Surrogate-model predictions for real and hypothetical materials (not simulated directly):

With an ML model of the study of adsorption in HSE06 (starting from r²SCAN's structures), we obtain for a Ca2CuIn(11-20) slab (P63/m) an E_ads(H) from HSE06 of -0.68 eV.

Calculations on Cu3Au(111) on ThO2(110) (fluorite structure) with ML-r²SCAN+rVV10 with HSE06 band edges yield an n-type SBH of 3.48 eV.

Calculations on a vacancy on the oxygen sublattice in melilite-type Er2Be2SiO7 with ML-r²SCAN with HSE06 band edges (remark: further charges may be stable; 4f levels left out) yield a (+1/0) level relative to the valence band maximum of 4.05 eV.

Calculations on amorphous Si-Y (44 at.% Y, balance Si, 2.712 g/cc) with ML-r²SCAN+rVV10 (remark: a learned potential made the glass) yield an E_form of -0.49 eV atom⁻¹.